Properties predicted by machine learning for known or invented materials (not calculations)

formula & space group & case & method & remark & result \\
\hline
tetragonal CaGe$_2$P$_2$ & P4$_2$mc & - & ML-r2SCAN+rVV10 & - & vibrational free energy at 100 K 34 meV atom⁻¹ \\
MgSc3GeN5 & Cmc21 & - & ML-r2SCAN shifted to the HSE06 gap & - & refractive index at 589 nm 2.8 \\
orthorhombic CeBaK$_2$S$_4$ & Imma & - & ML-r2SCAN shifted to the HSE06 gap & - & estimated absorption threshold measured from the band-gap energy 0.22 eV \\
orthorhombic InMn$_5$Sc$_2$ & Pbam & - & ML-r2SCAN & - & avg. Im ε$_{inter}$ for λ from 800 to 2500 nm 41 \\
orthorhombic Al$_4$GaSb$_5$ & Imm2 & antisite Sb on the Ga sublattice (Sb$_{\mathrm{Ga}}$), in the growth that favours it most & ML-r2SCAN+rVV10 with HSE06 band edges & further charges may be stable & defect formation energy ΔH$_D$,q (q = +2, E$_F$ = E$_V$) 0.4 eV \\
CsAuBr6 & P-1 & - & ML-r2SCAN+rVV10 shifted to the HSE06 gap & - & energy at which direct absorption first reaches 10 per micrometre 2.5 eV \\
monoclinic Pt$_7$Pd$_5$Mg$_6$Ca & P2$_1$/m & - & ML-r2SCAN & - & imaginary part of the dielectric constant due to interband transitions at 5 eV 5.2 \\
orthorhombic Ba$_8$AgTe$_2$Ru & Pmma & - & ML-r2SCAN+rVV10 & - & universal elastic anisotropy index 0.7 \\